Estimated by a model fitted to DFT

formula & symmetry & case & functional & remark & result \\
\hline
m-ZrO2 & - & Se–Sn defect pair (Se_{O}–Sn_{Zr}) & surrogate HSE06 & shallow levels aren't counted & transition level above valence band (+4/+2) 0.89 eV \\
sinoite (Si2N2O) & - & C–Sn defect pair (C_{O}–Sn_{Si}) & ML-estimated HSE06 & shallow levels aren't counted & transition level above valence band (0/-1) 2.81 eV \\
cubic Sc2O3 & Ia-3 & vacancy of Sc next to a vacancy of Sc & surrogate HSE06 & shallow levels aren't counted & transition level above valence band (-2/-3) 2.2 eV \\
HfZrO4 & Pc & Ti–Zn defect pair (Ti_{Hf}–Zn_{Zr}), an ordered alloy & ML-HSE06 & shallow levels aren't counted & transition level above valence band (-3/-4) 5.39 eV \\
anatase TiO2 & I41/amd & interstitial Cr next to interstitial N & ML-estimated HSE06 & shallow levels aren't counted & transition level above valence band (+7/+6) 1.14 eV \\
Si & - & Cu–Mn defect pair (Cu_{i}–Mn_{i}) & surrogate HSE06 & shallow levels aren't counted & transition level above valence band (+1/0) 0.7 eV \\
rhombohedral perovskite LaAlO3 & - & Fe–Sr defect pair (Fe_{La}–Sr_{La}) & estimated HSE06 & shallow levels aren't counted & transition level above valence band (0/-1) 0.74 eV \\
monoclinic HfO2 & P21/c & Ni on Hf's site next to interstitial F & ML-estimated HSE06 & shallow levels aren't counted & transition level above valence band (-3/-4) 5.33 eV \\
beta-Si3N4 & P63/m & Be–Hf defect pair (Be_{Si}–Hf_{Si}) & surrogate HSE06 & shallow levels aren't counted & transition level above valence band (0/-1) 0.86 eV \\
GaN & - & vacancy–O defect pair (Va_{Ga}–O_{i}) & estimated HSE06 & shallow levels aren't counted & transition level above valence band (-1/-2) 2.36 eV \\
α-quartz SiO2 & - & Li–Cu defect pair (Li_{Si}–Cu_{i}) & ML-HSE06 & shallow levels aren't counted & transition level above valence band (-1/-2) 4.37 eV \\
GaAs & - & Ba–C defect pair (Ba_{Ga}–C_{As}) & ML-estimated HSE06 & shallow levels aren't counted & transition level above valence band (0/-1) 0.46 eV \\
C & Fd-3m & Be on C's site next to interstitial O & estimated HSE06 & shallow levels aren't counted & transition level above valence band (-1/-2) 3.88 eV \\
bixbyite In2O3 & Ia-3 & Cl–Sb defect pair (Cl_{O}–Sb_{In}) & ML-predicted HSE06 & shallow levels aren't counted & transition level above valence band (+2/+1) 2.47 eV \\
diamond-cubic Ge & Fd-3m & F on Ge's site next to interstitial Fe & surrogate HSE06 & shallow levels aren't counted & transition level above valence band (0/-1) 0.52 eV \\
cuprite (Cu2O) & - & F–H defect pair (F_{O}–H_{i}) & estimated HSE06 & shallow levels aren't counted & transition level above valence band (+2/+1) 0.15 eV \\
β-Ga2O3 & C2/m & Cu–Cu defect pair (Cu_{Ga}–Cu_{i}) & ML-predicted HSE06 & shallow levels aren't counted & transition level above valence band (+2/+1) 0.67 eV \\
zinc-blende SiGe & F-43m & P on Si's site next to Ta on Ge's site, an ordered alloy & ML-HSE06 & shallow levels aren't counted & transition level above valence band (+2/+1) 0.68 eV \\
4H-SiC & P63mc & Cd on C's site next to Co on C's site & surrogate HSE06 & shallow levels aren't counted & transition level above valence band (+2/+1) 0.5 eV \\
wurtzite ZnO & P63mc & Ta on Zn's site next to a vacancy of Zn & surrogate HSE06 & shallow levels aren't counted & transition level above valence band (+2/+1) 0.07 eV \\
molybdenite (MoS2) & P63/mmc & Na–P defect pair (Na_{Mo}–P_{Mo}) & ML-predicted HSE06 & shallow levels aren't counted & transition level above valence band (-1/-2) 0.64 eV \\
α-BeO & - & Si–Fe defect pair (Si_{Be}–Fe_{i}) & ML-HSE06 & shallow levels aren't counted & transition level above valence band (-2/-4) 9.06 eV \\
wurtzite AlN & P63mc & Mg on Al's site next to Mn on Al's site & ML-predicted HSE06 & shallow levels aren't counted & transition level above valence band (0/-1) 1.84 eV \\
ZrSiO4 & I41/amd & P–Li defect pair (P_{Zr}–Li_{i}) & ML-HSE06 & shallow levels aren't counted & transition level above valence band (+2/0) 4.08 eV \\